Every entry in this file is a machine-learned estimate of what the listed functional would return, not a calculated or measured result. Some random noise has been added.

According to ML-HSE06 hybrid DFT, the complex binding energy (neutral defects, > 0 is attractive) for a fluorine interstitial defect neighboring a gold interstitial defect (F_i–Au_i) in ZB InP equals about 1.51 eV.
Based on ML-r2SCAN+rVV10, the relaxed work of adhesion for the palladium(001)/zirconia(101) (tetragonal zirconia type) junction incorporating Cl at a coverage of 1/4 ML (remark: this method failed a lab check: a work of adhesion's change between two substrates) is estimated at 0.38 J/m^2.
With the ML-HSE06 hybrid DFT functional, the association energy for neutral pair from neutral constituents (energy cost of separating the pair) for carbon substituting for indium neighboring selenium substituting for phosphorus (C_{In}–Se_{P}) in zincblende indium phosphide (F-43m) works out to 0.81 eV.
Method: ML-r2SCAN meta-GGA; property: segregation energy (final minus initial energy as the dopant leaves the semiconductor interior for the best interface site); structure: interstitial Nb at the boundary between silicon(110) and a film of gadolinium monosilicide (remark: an idealized interface); value: about -2.1 eV.
For reference, the ML-r2SCAN+rVV10 interfacial work of separation (both surfaces relaxed, impurity retained by the one that binds it more strongly) for the interface between chromium(110) and Sn-terminated 211 MAX-structured zirconium tin carbide (0001) containing a sheet density of 9.2e14 Mn atoms per cm² (remark: this method has passed no lab check, and failed one on pairs that react) is 3.3 J/m^2.
Q: What is the ML-r2SCAN meta-GGA relaxed adhesion energy (work per area to split the interface, minimized over which surface keeps the impurity) for an overlayer of magnesium(0001) on bixbyite-structured scandium oxide (110) with C at an areal density of 5.1 nm^-2 at the buried interface (remark: not checked against measurements)? A: 0.63 J/m^2.
Here the binding energy of the complex (neutral defects, energy cost of separating the pair) for B on Ge's site next to interstitial Nb in diamond-cubic Ge (Fd-3m) is given by ML-HSE06 hybrid DFT as 1.5 eV.
The segregation energy (best interface site versus semiconductor bulk, negative values favour pile-up) that ML-r2SCAN meta-GGA assigns to Y5Ge3 on silicon(111) with an interstitial Al atom at the interface (remark: an idealized interface) is about -2.2 eV.
ML-r2SCAN meta-GGA segregation energy for a single Mn interstitial at the germanium(110) face beneath a layer of Pt3Sn (relaxed from COD 1523555) (remark: an idealized interface): -3.33 eV.
The ML-HSE06 hybrid DFT functional places the binding energy E_b for neutral pair from neutral constituents (energy cost of separating the pair) for a cobalt-for-silicon substitution complexed with a fluorine-for-carbon substitution (Co_Si–F_C) in 3C-silicon carbide (F-43m) at 3.2 eV.
As for Ru on Ge's site next to Sb on Ge's site in diamond-cubic Ge (Fd-3m), the E$_{bind}$ (> 0 is attractive) for neutral defects with ML-HSE06 hybrid DFT comes out at about 1.3 eV.
For reference, the ML-HSE06 hybrid DFT complex binding energy (neutral defects, positive means attraction) for a nitrogen–phosphorus defect pair (N_i–P_Ge) in zinc-blende Si0.5Ge0.5 (alloy with ordered site occupancy) is 1.3 eV.
With the ML-HSE06 hybrid DFT functional, the binding energy (positive if they attract) (between neutral defects) for a vacancy of Ti next to interstitial Na in anatase TiO2 (I41/amd) works out to 5.16 eV.
The ML-HSE06 hybrid DFT data give the trap binding energy (last interstitial only, all species neutral, positive if trapped) for diamond-cubic Ge (Fd-3m) containing the Ag interstitial attached to the vacancy-centred Be4V cluster as 3.2 eV.
We consider a gold–fluorine defect pair (Au_i–F_Sb) in GaSb, for which the ML-HSE06 hybrid DFT pairing energy (energy cost of separating the pair) for neutral defects is 2.2 eV.
When an interstitial Mn atom at the interface that silicon(100) forms with Sc3Si5 (remark: an idealized interface) is treated with ML-r2SCAN meta-GGA, the interface segregation energy is about -1.9 eV.
What does ML-r2SCAN meta-GGA give for the relaxed work of adhesion of the gold(111)-on-ζ-Fe2N-structured ditungsten carbide (111) interface carrying 6.1 atoms of C per square nanometre (remark: not checked against measurements)? 1.34 J/m^2.
The ML-HSE06 hybrid DFT value of the binding energy (positive if they attract) (between neutral defects) for interstitial iron adjacent to interstitial manganese in germanium (Ge) is 2.1 eV.
